README: all listed values are machine-learned estimates of what the stated method would give and should not be cited as calculations or measurements. Some random noise has been added.

The table lists the ML-predicted r2SCAN relaxed separation energy per unit area for the Ru(0001)/NbC(001) (rock salt type) boundary decorated with B at a coverage of 1/2 ML (remark: not checked against measurements) as 3.3 J m⁻².
For reference, the ML-predicted r2SCAN+rVV10 film-substrate work of separation (including relaxation, with the impurity remaining on the surface where it is more stable) for an overlayer of Ag(001) on WO2(111) (tugarinovite type) with an amount of Mg equivalent to 0.77 ML at the buried interface (remark: this method has passed no lab check, and failed one on pairs that react) is 1.6 J m⁻².
The ML-predicted r2SCAN value of the relaxed work of separation (cost per unit area of detaching the film, with the impurity on the more favourable face) for Ga(010) in contact with NaF(001) (rock salt type) across an interface containing 2.9 atoms of Cl per square nanometre (remark: not checked against measurements) is 0.27 J m⁻².
We consider the Pb(001)/B-terminated NbB2(0001) (aluminium diboride type) interface with 1.75 ML of Cl (remark: this method has passed no lab check, and failed one on pairs that react), for which the ML-predicted r2SCAN+rVV10 relaxed work of adhesion is 0.74 J m⁻².
If ML-predicted r2SCAN is used for the Pd(001)/CdF2(111) (fluorite type) boundary decorated with 0.40 ML of B (remark: not checked against measurements), the resulting relaxed work of separation (cost per unit area of detaching the film, with the impurity on the more favourable face) is 0.4 J m⁻².
Question: For Cr(110)/N-terminated TaN(11-21) (ε-TaN structure) with a sheet density of 2.9e14 B atoms per cm² between film and substrate (remark: this method has passed no lab check, and failed one on pairs that react), what is the work of separation (relaxed separated slabs minus the joined interface, per unit area, with the impurity on its preferred side) in ML-predicted r2SCAN+rVV10? Answer: 3.6 J m⁻².
